Machine-learning estimates for possibly hypothetical materials:

Calculations on In0.4375Ga0.5625As0.625P0.375/In0.125Al0.3125Ga0.5625As0.5625Sb0.4375 on GaAs(001) with ML-HSE06 + spin-orbit coupling (remark: this method failed a lab check) yield a ΔE_c (In0.125Al0.3125Ga0.5625As0.5625Sb0.4375 relative to In0.4375Ga0.5625As0.625P0.375) of 0.40 eV.
With ML-HSE06 + spin-orbit coupling, we obtain for the junction between In0.125Al0.25Ga0.625Sb and In0.1875Al0.625Ga0.1875As0.1875Sb0.8125 on Al0.5625Ga0.4375Sb(001) (remark: this method failed a lab check) a ΔE_c (In0.1875Al0.625Ga0.1875As0.1875Sb0.8125 relative to In0.125Al0.25Ga0.625Sb) of 0.19 eV.
With ML-HSE06 + spin-orbit coupling, we obtain for the junction between InGaAs (37.5% In) and InAlP (81.25% In) on GaSb(001) (remark: this method failed a lab check) a ΔE_c (In0.8125Al0.1875P relative to In0.375Ga0.625As) of 0.61 eV.
With ML-HSE06 + spin-orbit coupling, we obtain for In0.1875Al0.8125As/Zn0.6875Cd0.3125S on In0.625Ga0.375P(001) (remark: this method failed a lab check) a ΔE_c (Zn0.6875Cd0.3125S relative to In0.1875Al0.8125As) of -0.43 eV.
With ML-HSE06 + spin-orbit coupling, we obtain for In0.1875Al0.125Ga0.6875As/In0.75Ga0.25As0.8125P0.1875 on GaAs(001) (remark: this method failed a lab check) a ΔE_c (In0.75Ga0.25As0.8125P0.1875 relative to In0.1875Al0.125Ga0.6875As) of -0.38 eV.
With ML-HSE06 + spin-orbit coupling, we obtain for the junction between ZnCdTe (6.25% Zn) and ZnMgTe (31.25% Zn) on MgSe0.1875Te0.8125(110) (remark: this method failed a lab check) a ΔE_c (Zn0.3125Mg0.6875Te relative to Zn0.0625Cd0.9375Te) of 0.67 eV.
With ML-HSE06 + spin-orbit coupling, we obtain for the junction between Al0.125Ga0.875As0.6875P0.3125 and In0.3125Al0.6875As0.625P0.375 on GaAs(001) (remark: this method failed a lab check) a ΔE_c (In0.3125Al0.6875As0.625P0.375 relative to Al0.125Ga0.875As0.6875P0.3125) of -0.07 eV.
With ML-HSE06 + spin-orbit coupling, we obtain for the junction between Al0.9375Ga0.0625As0.5625P0.4375 and AlP on GaAs(001) (remark: this method failed a lab check) a ΔE_c (AlP relative to Al0.9375Ga0.0625As0.5625P0.4375) of -0.26 eV.
Calculations on the junction between In0.1875Al0.6875Ga0.125As and GaAsSb (18.75% Sb) on InP(001) with ML-HSE06 + spin-orbit coupling (remark: this method failed a lab check) yield a ΔE_c (GaAs0.8125Sb0.1875 relative to In0.1875Al0.6875Ga0.125As) of -0.53 eV.
With ML-HSE06 + spin-orbit coupling, we obtain for the junction between In0.1875Al0.6875Ga0.125As and Zn0.8125Mg0.1875S0.125Se0.875 on InP(001) (remark: this method failed a lab check) a ΔE_c (Zn0.8125Mg0.1875S0.125Se0.875 relative to In0.1875Al0.6875Ga0.125As) of -0.22 eV.
With ML-HSE06 + spin-orbit coupling, we obtain for ZnS0.875Te0.125/GaAs on Zn0.75Mg0.25S(001) (remark: this method failed a lab check) a ΔE_c (GaAs relative to ZnS0.875Te0.125) of -0.08 eV.
With ML-HSE06 + spin-orbit coupling, we obtain for the junction between AlAs and GaPSb (75% Sb) on InP(001) (remark: this method failed a lab check) a ΔE_c (GaP0.25Sb0.75 relative to AlAs) of 0.19 eV.
With ML-HSE06 + spin-orbit coupling, we obtain for Ge/Al0.9375Ga0.0625As on GaAs(001) (remark: this method failed a lab check) a ΔE_c (Al0.9375Ga0.0625As relative to Ge) of 0.01 eV.
With ML-HSE06 + spin-orbit coupling, we obtain for In0.1875Al0.125Ga0.6875As/In0.4375Al0.5625As0.625P0.375 on AlAs0.4375Sb0.5625(001) (remark: this method failed a lab check) a ΔE_c (In0.4375Al0.5625As0.625P0.375 relative to In0.1875Al0.125Ga0.6875As) of 0.54 eV.
With ML-HSE06 + spin-orbit coupling, we obtain for the junction between CdSSe (93.75% Se) and ZnTe on AlAs0.0625Sb0.9375(001) (remark: this method failed a lab check) a ΔE_c (ZnTe relative to CdS0.0625Se0.9375) of 1.35 eV.
Calculations on the junction between Hg0.375Cd0.125Mg0.5Te and Zn0.1875Cd0.4375Mg0.375Te on CdTe(001) with ML-HSE06 + spin-orbit coupling (remark: this method failed a lab check) yield a ΔE_c (Zn0.1875Cd0.4375Mg0.375Te relative to Hg0.375Cd0.125Mg0.5Te) of 0.47 eV.